Surrogate-model predictions

- wurtzite GaN, Mo_Ga substitutional defect immediately neighbouring an extra F atom between lattice sites: ML-HSE06 binding energy (positive if they attract) (Mo_Ga(+1) + F_i(-1) → Mo_Ga–F_i(0)) 0.94 eV
- HfO2 [Pca21], Mo atom occupying a Hf site beside a Cu_Hf substitution: surrogate HSE06 binding energy (positive if they attract) (Cu_Hf(-2) + Mo_Hf(+1) → Cu_Hf–Mo_Hf(-1)) 1.25 eV
- fluorite CeO2, C substituting for O and one Hf atom in place of a host Ce atom side by side: ML-estimated HSE06 complex binding energy for total charge 0 0.71 eV
- α-Al2O3, nearest-neighbour configuration of one Fe atom in place of a host Al atom and substitutional Si on the Al site: ML-estimated HSE06 stabilization energy of the pair in Fe_Al(-2) + Si_Al(+1) → Fe_Al–Si_Al(-1) 1.19 eV
- 4H-SiC, complex of F at an interstitial site and a vacancy on the C sublattice at nearest-neighbour separation: surrogate HSE06 neutral-state association energy 4.31 eV
- wurtzite AlN, substitutional Be on the Al site immediately neighbouring Mo at a site normally held by Al: surrogate HSE06 binding energy of the neutral pair 3.06 eV
- bixbyite In2O3, La occupying one In site and one Si atom in place of a host In atom side by side: estimated HSE06 binding energy in the neutral charge state 0.39 eV
- zinc-blende GaAs, vacancy of Ga next to interstitial Cr: ML-HSE06 binding energy (positive if they attract) (between neutral defects) 2.67 eV